At the ML-r2SCAN+rVV10 level, a-Si$_{32}$N$_{46}$H$_{22}$ (mass density 2.261 g cm⁻³) (remark: a learned potential made the glass) shows a formation energy per atom of -0.84 eV per atom.
At the ML-r2SCAN+rVV10 level, a-Si$_{0.74}$W$_{0.26}$O$_{1.107}$N$_{0.769}$ (remark: a learned potential made the glass) shows a formation energy per atom of -1.93 eV per atom.
At the ML-r2SCAN+rVV10 level, amorphous 71GeO$_{2}$·20SnO$_{2}$·5WO$_{3}$·4MgO (remark: a learned potential made the glass) shows a formation energy per atom of -1.75 eV per atom.
At the ML-r2SCAN+rVV10 level, amorphous Ge35Sb14Te51 (remark: a learned potential made the glass) shows a formation energy per atom of 0.06 eV per atom.
According to ML-r2SCAN+rVV10, Mg$_{73}$W$_{27}$ metallic glass (mass density 2.115 g cm⁻³) (remark: a learned potential made the glass) has a formation energy per atom of 0.46 eV per atom.
According to ML-r2SCAN, Co$_{57}$Mo$_{8}$P$_{35}$ metallic glass (remark: a learned potential made the glass) has a formation energy per atom of -0.28 eV per atom.
At the ML-r2SCAN+rVV10 level, amorphous 29.5Al$_{2}$O$_{3}$·56.1HfO$_{2}$·14.4Ta$_{2}$O$_{5}$ (remark: a learned potential made the glass) shows a formation energy per atom of -3.38 eV per atom.
At the ML-r2SCAN+rVV10 level, amorphous Mg49Al36Ta15 oxide (remark: a learned potential made the glass) shows a formation energy per atom of -3.08 eV per atom.
According to ML-r2SCAN+rVV10, amorphous Ta78Hf11Al6Zr5 oxide (remark: a learned potential made the glass) has a formation energy per atom of -3.13 eV per atom.
At the ML-r2SCAN+rVV10 level, amorphous Si52Hf35Zr13 oxide (remark: a learned potential made the glass) shows a formation energy per atom of -3.28 eV per atom.
According to ML-r2SCAN+rVV10, a-Ge$_{7}$As$_{33}$Se$_{60}$ (remark: a learned potential made the glass) has a formation energy per atom of -0.07 eV per atom.
At the ML-r2SCAN+rVV10 level, amorphous Al81Ca19 oxide (remark: a learned potential made the glass) shows a formation energy per atom of -3.27 eV per atom.
At the ML-r2SCAN+rVV10 level, amorphous 60.4HfO$_{2}$·31.2ZrO$_{2}$·4.2La$_{2}$O$_{3}$·4.2SiO$_{2}$ (remark: a learned potential made the glass) shows a formation energy per atom of -3.70 eV per atom.
According to ML-r2SCAN+rVV10, a-Si$_{20}$Sb$_{17}$Se$_{63}$ (remark: a learned potential made the glass) has a formation energy per atom of -0.32 eV per atom.
According to ML-r2SCAN+rVV10, amorphous 79.5ZrO$_{2}$·20.5Bi$_{2}$O$_{3}$ (remark: a learned potential made the glass) has a formation energy per atom of -2.95 eV per atom.
At the ML-r2SCAN+rVV10 level, amorphous Si73Zr17W10 oxynitride with 46% N (remark: a learned potential made the glass) shows a formation energy per atom of -2.05 eV per atom.